Surrogate-model predictions

GaAs (F-43m), C migration by the vacancy mechanism, zinc-blende, on Ga's site, paired with a vacancy of Ga, charge -2 by ML-DFT (r2SCAN) → migration barrier 2.87 eV
zinc oxide (ZnO) (P6_3mc, no. 186), interstitial bismuth diffusion, wurtzite, q = +1 by surrogate hybrid DFT (HSE06) → migration barrier 0.96 eV
indium oxide (In2O3) (Ia-3, no. 206), vacancy-assisted diffusion of substitutional nitrogen on oxygen sites, bixbyite, q = +3 by ML-predicted DFT (r2SCAN) → migration barrier 1.52 eV
hafnium oxide (HfO2) (Pca2_1, no. 29), vacancy-assisted diffusion of substitutional silicon on oxygen sites, polar orthorhombic, q = +2 by ML-predicted hybrid DFT (HSE06) → migration barrier 1.9 eV